Compound  Method  Remark  n-type barrier height [eV]
monolayer MoSe2 on Pt(110)  ML-r2SCAN+rVV10 with HSE06 band edges  this method failed a lab check  0.9
AuIn2(111)/ML phosphorene junction  ML-r2SCAN+rVV10 with HSE06 band edges  this method failed a lab check  0.4
hafnium nitride (100)/ML platinum ditelluride junction  ML-r2SCAN+rVV10 with HSE06 band edges  this method failed a lab check  0.7
ruthenium(0001)/ML tungsten diselenide junction  ML-r2SCAN+rVV10 with HSE06 band edges  this method failed a lab check  0.8
titanium disulfide/ML molybdenum ditelluride junction  ML-r2SCAN+rVV10 with HSE06 band edges  this method failed a lab check  1.4
molybdenum(110)/ML WSi2N4 junction  ML-r2SCAN+rVV10 with HSE06 band edges  this method failed a lab check  0.3
monolayer MoSe2 on ZrSiSe  ML-r2SCAN+rVV10 with HSE06 band edges  this method failed a lab check  1.2
monolayer WSi2N4 on Td-WTe2  ML-r2SCAN+rVV10 with HSE06 band edges  this method failed a lab check  1.6
ruthenium dioxide (110)/ML germanium monosulfide junction  ML-r2SCAN+rVV10 with HSE06 band edges  this method failed a lab check  1.5
aluminum(111)/ML MoSi2N4 junction  ML-r2SCAN+rVV10 with HSE06 band edges  this method failed a lab check  0.2
Cu3Au(111)/ML tungsten disulfide junction  ML-r2SCAN+rVV10 with HSE06 band edges  this method failed a lab check  0.6
palladium ditelluride/ML phosphorene junction  ML-r2SCAN+rVV10 with HSE06 band edges  this method failed a lab check  0.8
osmium(10-10)/ML α-In2Se3 (tetrahedral indium down) junction  ML-r2SCAN+rVV10 with HSE06 band edges  this method failed a lab check  0.2
AuIn2(111)/ML bismuth telluride junction  ML-r2SCAN+rVV10 with HSE06 band edges  this method failed a lab check  -0.7
HfSiS/ML MoSi2N4 junction  ML-r2SCAN+rVV10 with HSE06 band edges  this method failed a lab check  1.2
titanium carbide (100)/ML MoSi2N4 junction  ML-r2SCAN+rVV10 with HSE06 band edges  this method failed a lab check  0.8